Estimates for ideal, clean interfaces

WSi₂(001)/B₆P(0001) interface by estimated r2SCAN+rVV10 (remark: this method failed a lab check: work of separation) => ideal work of separation (W_sep) 3.35 J m⁻²
MgTe₂(100)/Ba₄As₂O(001) interface by estimated r2SCAN+rVV10 => ideal work of separation (W_sep) 1.53 J m⁻²
YI₃(0001)/Ag₂GeS₃(010) interface by estimated r2SCAN+rVV10 => ideal work of separation (W_sep) 0.23 J m⁻²
Fm-3m TiC(100) on P4/mmm TiAl(101) by estimated r2SCAN+rVV10 => ideal work of separation (W_sep) 2.92 J m⁻²
ZrPtGe(100)/Cu₂WS₄(001) interface by estimated r2SCAN+rVV10 (remark: this method failed a lab check: work of separation) => ideal work of separation (W_sep) 2.09 J m⁻²
Al(111)/AgGaS₂(103) interface by estimated r2SCAN+rVV10 (remark: this method failed a lab check: work of separation) => ideal work of separation (W_sep) 1.17 J m⁻²
NbIr₃(111)/SiS₂(100) interface by estimated r2SCAN+rVV10 (remark: this method failed a lab check: work of separation) => ideal work of separation (W_sep) 1.65 J m⁻²
I4/mmm KAgO(110) on P2/c LuTaO4(010) by estimated r2SCAN+rVV10 => ideal work of separation (W_sep) 0.53 J m⁻²
WC(112̄0)/Hf₅Al₃N(101̄0) interface by estimated r2SCAN+rVV10 => ideal work of separation (W_sep) 3.9 J m⁻²
Ni₃Se₂(101̄1)/YSi(001) interface by estimated r2SCAN+rVV10 => ideal work of separation (W_sep) 1.76 J m⁻²
Ga(010)/Si-ended V₃Si(111) interface by estimated r2SCAN+rVV10 (remark: this method has passed no lab check, and failed one on pairs that react) => separation work 2.77 J m⁻²
Rh₂P(110)/MgPd(111) interface by estimated r2SCAN+rVV10 => ideal work of separation (W_sep) 2.96 J m⁻²
Pm(0001)/TiH₂(112) interface by estimated r2SCAN+rVV10 => ideal work of separation (W_sep) 2.25 J m⁻²
MnTiO₃(0001)/B(101̄1) interface by estimated r2SCAN+rVV10 => ideal work of separation (W_sep) 2.85 J m⁻²
TiSe₂(0001)/Gd₂BiO₂(101) interface by estimated r2SCAN+rVV10 => ideal work of separation (W_sep) 0.91 J m⁻²
LaZn₅(112̄1)/YAg(110) interface by estimated r2SCAN+rVV10 => ideal work of separation (W_sep) 2.28 J m⁻²